Predictions of a model fitted to DFT for possibly hypothetical materials (not calculations):

ML-r2SCAN+rVV10 with HSE06 band edges run on F-43m TaRuSb(110) on Fm-3m LiF(100) finished: valence-band offset (TaRuSb minus LiF) = 6.16 eV
ML-r2SCAN+rVV10 run on cubic AuZn(110)/cubic gallium arsenide (110) interface (remark: this method failed a lab check) finished: work of separation W_sep = 1.29 J/m²
ML-HSE06 run on ScSnMoO6 [P42nm], (110) surface, from the bulk band edges finished: E_vac − E_VBM = 7.13 eV
ML-r2SCAN run on Y4CuGe8 [Pmm2] (remark: without LO-TO splitting) finished: top zone-centre optical mode = 259 cm⁻¹
ML-r2SCAN with HSE06 band edges run on TlGeTaS5 [P-1], Ta_Tl, at the defect's most favorable μ limit (remark: further charges may be stable) finished: defect formation enthalpy with the Fermi energy at midgap = 1.17 eV
ML-r2SCAN+rVV10 with HSE06 band edges run on tetragonal Nb5Se4(110) on orthorhombic germanium selenide (100) (remark: this method failed a lab check) finished: n-type Schottky barrier height = 0.49 eV
ML-r2SCAN run on Ti4Zn11Fe6Cu3Sn3 [P-3m1], (10-12) surface finished: work function φ = 4.33 eV
ML-HSE06 run on CsHg3Br7 [C2/m] finished: predicted energy gap = 2.86 eV